Surrogate-model predictions

ML-estimated r2SCAN+rVV10 run on cubic TbHg (100)/tetragonal dicobalt boride (110) stack finished: separation work = 4.16 J/m2
ML-estimated r2SCAN+rVV10 run on orthorhombic germanium selenide (100)/hexagonal beryllium oxide (10-10) stack finished: separation work = 0.38 J/m2
ML-estimated r2SCAN+rVV10 run on cubic SrPd2 (100)/tetragonal TaRu (101) stack finished: separation work = 2.97 J/m2
ML-estimated r2SCAN+rVV10 run on F-43m GaAs(111)B on I4/mmm La2O2Te(101) finished: separation work = 1.13 J/m2
ML-estimated r2SCAN+rVV10 run on D8m pentatungsten trisilicide (110)/face-centered cubic lead (111) stack finished: separation work = 2.25 J/m2
ML-estimated r2SCAN+rVV10 run on C11b TaNi2 (112)/cubic gallium antimonide (100) stack (remark: this method failed a lab check: work of separation) finished: separation work = 3.29 J/m2
ML-estimated r2SCAN+rVV10 run on orthorhombic chromium monoboride (010)/tetragonal InGaSb2 (100) [zincblende (110)] stack (remark: this method failed a lab check: work of separation) finished: separation work = 2.47 J/m2
ML-estimated r2SCAN+rVV10 run on P4/nmm NdOBr(001) on Pnma CsPbBr3(010) finished: separation work = 0.31 J/m2
ML-estimated r2SCAN+rVV10 run on face-centered cubic platinum (111)/hexagonal zinc oxide (10-10) stack (remark: this method failed a lab check: work of separation) finished: separation work = 1.76 J/m2
ML-estimated r2SCAN+rVV10 run on wurtzite-stannite Cu2MgSiS4 (010)/tetragonal CsAgO (110) stack finished: separation work = 0.38 J/m2
ML-estimated r2SCAN+rVV10 run on orthorhombic Zr2Se (100)/rhombohedral RbSmO2 (10-14) stack (remark: this method failed a lab check: work of separation) finished: separation work = 0.84 J/m2
ML-estimated r2SCAN+rVV10 run on tetragonal Hf3Si2 (110)/tetragonal Ti5Se4 (100) stack finished: separation work = 2.8 J/m2
ML-estimated r2SCAN+rVV10 run on Im-3m Li(100) on Pbcn Mo2C(010) finished: separation work = 2.66 J/m2
ML-estimated r2SCAN+rVV10 run on full-Heusler Co2FeSi (111)/orthorhombic Pt2Ge3 (100) stack finished: separation work = 3.87 J/m2
ML-estimated r2SCAN+rVV10 run on Fm-3m Cu(110) on P3121 BeF2(10-10) (remark: this method failed a lab check: work of separation) finished: separation work = 0.58 J/m2
ML-estimated r2SCAN+rVV10 run on B2 PrCd (111)/hexagonal yttrium disilicide (10-11) stack finished: separation work = 1.98 J/m2